All results below come from a machine-learned surrogate that estimates what the named method would give; none is a calculation or measurement. Some random noise has been added.

Note that the surrogate r2SCAN relaxed work of separation (impurity left on the energetically preferred surface) for the Ag(111)/B-ended aluminium diboride-type TaB2(0001) interface with 8.7e14 H atoms per square centimetre (remark: not checked against measurements) is 1.0 J/m2.
The surrogate r2SCAN number for the segregation energy (best interface site versus semiconductor bulk, negative values favour pile-up) of a single Sb atom replacing Si at the interface between amorphous Ti0.8B0.2O1.63N0.18 and SiGe(001) (remark: an idealized interface; a learned potential made the glass) is -0.40 eV.
In the surrogate r2SCAN description of an extra Mo atom between lattice sites at the junction of VRh and Si(001) (remark: an idealized interface), the interfacial segregation energy (energy at the preferred interface site, taking the semiconductor interior as zero) is -3.40 eV.
The value we adopt for the surrogate HSE06 pair binding energy (neutral charge states, negative if unbound) of a pair of adjacent defects in bulk 2H-WS2 comprising an interstitial O atom and F at a site normally held by S is 1.6 eV.
Going by surrogate HSE06, the neutral-interstitial binding energy for an extra Cu atom between lattice sites bound to a vacancy with one Si on neighbouring lattice sites in Ge should be 3.7 eV.
At the surrogate r2SCAN+rVV10 level, the interfacial work of separation (both surfaces relaxed, impurity retained by the one that binds it more strongly) for Sn(100) on WSi2(001) (molybdenum disilicide structure) with 8.8e14 atoms/cm² of B between them (remark: this method has passed no lab check, and failed one on pairs that react) is 1.4 J/m².
System: the Sc_i defect next to an extra H atom between lattice sites in SiGe (remark: all defects neutral); functional: surrogate HSE06; pairwise binding energy: about 2.0 eV.
The surrogate HSE06 value of the pair dissociation energy (energy needed to split the neutral pair into isolated neutral defects) for the 1NN complex of an added Au atom on top of the layer with an empty W lattice site in monolayer WSe2 is 2.9 eV.
Question: For Ru(0001) in contact with X1 oxyorthosilicate-type La2SiO5(-101) across an interface containing S impurities at 1.2e15 cm⁻² (remark: this method failed a lab check: a work of adhesion's change between two substrates), what is the relaxed adhesion energy (work per area to split the interface, minimized over which surface keeps the impurity) in surrogate r2SCAN+rVV10? Answer: 0.52 J/m².
For a single Ti interstitial at the buried interface of NbGe2-covered SiGe(110) (remark: an idealized interface), we find the surrogate r2SCAN best-site segregation energy (interface minus semiconductor interior) to be -2.63 eV.
The surrogate r2SCAN+rVV10 result for the film-substrate work of separation (including relaxation, with the impurity remaining on the surface where it is more stable) of the interface between Ru(0001) and TaN(001) (rock salt structure) containing H at 2.1 atoms per nm² (remark: this method has passed no lab check, and failed one on pairs that react) is 3.9 J/m².
The surrogate r2SCAN+rVV10 data give the work of separation after relaxation for Si-ended CoSi(111) (FeSi structure) coated with NiAl(110), with O at 3/4 monolayer coverage at the boundary (remark: this method has passed no lab check, and failed one on pairs that react) as 1.3 J/m2.
For the pair binding energy for a pair of adjacent defects in germanium comprising Mn on the Ge sublattice and a single Ca atom replacing Ge (remark: all defects neutral), the surrogate HSE06 value is 1.5 eV.
Note that the surrogate HSE06 interstitial binding energy (relative to the existing neutral cluster and a distant neutral interstitial, positive if bound) for the Fe interstitial trapped by a vacancy whose nearest neighbours include three In in silicon is 2.0 eV.
The predicted pairwise binding energy for fluorite CeO2 containing a single Nb interstitial and one Pt atom in an interstitial position as nearest neighbours (remark: all defects neutral), using surrogate HSE06, is about 0.19 eV.
With the surrogate HSE06 functional, the binding energy (separated minus paired, all defects neutral) for the first-neighbour pair formed by Fe at a site normally held by B and C occupying one As site in zinc-blende BAs works out to about 1.53 eV.
The binding energy (separated minus paired, all defects neutral) for a pair of adjacent defects in anatase TiO2 comprising an extra Mo atom between lattice sites and the W interstitial, according to surrogate HSE06, is 0.4 eV.
